Note: every value here is a machine-learned estimate of the named method's result; none was calculated or measured. Some random noise has been added.

Estimated relaxed adhesion energy (work per area to split the interface, minimized over which surface keeps the impurity) for the interface between Ir (111) and baddeleyite-structured ZrO₂ (1̄11) containing 6.8 atoms/nm² of F (remark: this method failed a lab check: a work of adhesion's change between two substrates) (ML-r²SCAN+rVV10): 1.77 J/m2.
Applied to a vacancy of Si next to Ta on Ge's site in zinc-blende SiGe (F-43m, an ordered alloy), ML-hybrid DFT (HSE06) gives the E_b (neutral defects, positive = bound) as 2.6 eV.
If you need the segregation energy (energy change on moving the dopant from inside the semiconductor to its most stable interface site) for interstitial Hf at the RhSi/SiGe (100) interface (remark: an idealized interface), ML-DFT (r2SCAN) gives -3.4 eV.
Turning to the complex formed by B-site In and N-site C in c-BN, the ML-hybrid DFT (HSE06) Eb (neutral pair from neutral constituents, energy cost of separating the pair) amounts to 0.84 eV.
If ML-DFT (r2SCAN) is used for an interface holding 1/3 ML of S between Cr (110) and Y₂O₃ (110) (remark: not checked against measurements), the resulting work of separation is 0.4 J/m2.
When a defect pair of Na at a substitutional site and Y at a substitutional site (NaSi–YSi) in Si-I is treated with ML-hybrid DFT (HSE06), the binding energy (positive if they attract) (between neutral defects) is 3.0 eV.
The interface segregation energy (referenced to the dopant inside the semiconductor, negative if the best interface site attracts it) for interstitial Li at the plane of contact between Y₃Si₅ and Ge (100) (remark: an idealized interface), according to ML-DFT (r2SCAN), is about -0.63 eV.
Note on Au on Si's site next to Cl on O's site in Si2N2O (Cmc21): Eb for neutral pair from neutral constituents (positive if bound) with ML-hybrid DFT (HSE06) is 6.3 eV.
The ML-hybrid DFT (HSE06) value of the binding energy (positive if they attract) (between neutral defects) for Ca on Ge's site next to interstitial Zn in diamond-cubic Ge (Fd-3m) is 2.63 eV.
In the case of Sc₅Si₃ (Mn5Si3 type) on Si (111) with a single Na interstitial at the interface (remark: an idealized interface), the bulk-to-interface segregation energy from ML-DFT (r2SCAN) is about -0.68 eV.
The ML-DFT (r2SCAN) functional places the segregation energy (minimum dopant energy over interface sites minus its energy within the semiconductor) for Ge on a host lattice site at the interface of PtGe₂ on Si (110) (remark: an idealized interface) at -0.3 eV.
This section concerns the Cl_O-Cr_Zr complex in baddeleyite (ZrO2), whose binding energy of the complex (positive if bound) for neutral defects in ML-hybrid DFT (HSE06) is 5.0 eV.
Our ML-hybrid DFT (HSE06) estimate of the binding energy (positive if they attract) (between neutral defects) for Hf on Si's site next to La on Ge's site in zinc-blende SiGe (F-43m, an ordered alloy) is about 2.9 eV.
In the case of an extra Ru atom between lattice sites at the interface of Au (fcc) on Ge (100) (remark: an idealized interface), the interface segregation energy (referenced to the dopant inside the semiconductor, negative if the best interface site attracts it) from ML-DFT (r2SCAN) is -1.79 eV.
ML-r²SCAN+rVV10 relaxed interfacial work of separation for Ni (001) deposited over 9.9e14 atoms/cm² of N on tetragonal zirconia-structured ZrO₂ (101) (remark: this method failed a lab check: a work of adhesion's change between two substrates): 0.7 J/m2.
For Mg at a site normally held by Si at the buried interface of Ni₃Ge-covered Si (111) (remark: an idealized interface), the interfacial segregation energy at the ML-DFT (r2SCAN) level of theory is about -2.7 eV.
Applied to Rh (001) on CaF₂ (111) with 8.9 atoms/nm² of Cl between them (remark: this method failed a lab check: a work of adhesion's change between two substrates), ML-r²SCAN+rVV10 gives the relaxed film-substrate work of separation as about 0.08 J/m2.
